Estimates for ideal, clean interfaces

Zr$_5$Te$_4$(110) [I4/m] on a K$_2$HgO$_2$(001) [I4/mmm] substrate was studied in surrogate r2SCAN+rVV10 (remark: this method failed a lab check: work of separation), where its separation work equals 0.3 J/m^2. Within surrogate r2SCAN+rVV10, Ca$_3$BN$_3$(110) [P4/mmm] on a SrCaGe(001) [Pnma] substrate is found to have a separation work of 1.2 J/m^2. NdS$_2$(100) [P2$_1$/c] on a PbClF(001) [P4/nmm] substrate was studied in surrogate r2SCAN+rVV10, where its separation work equals 0.8 J/m^2. Within surrogate r2SCAN+rVV10, I4/mcm Zr2Si(211) on I4/mmm In(001) is found to have a separation work of 2.1 J/m^2. LaMg$_3$(110) [Fm$\bar{3}$m] on a Ta$_6$S(10$\bar{1}$) [C2/c] substrate was studied in surrogate r2SCAN+rVV10, where its separation work equals 2.5 J/m^2. TiN(001) bonded to O-terminated PdCoO$_2$(0001) was studied in surrogate r2SCAN+rVV10 (remark: this method has passed no lab check, and failed one on pairs that react), where its ideal work of separation (W$_{sep}$) equals 3.6 J/m^2. CrSi$_2$(10$\bar{1}$0) [P6$_2$22] on a LaGaO$_3$(001) [Pnma] substrate was studied in surrogate r2SCAN+rVV10, where its separation work equals 1.8 J/m^2. Within surrogate r2SCAN+rVV10, Sc$_2$C(0001) [P$\bar{3}$m1] on a Cu$_3$Al(100) [Pmmn] substrate is found to have a separation work of 3.1 J/m^2.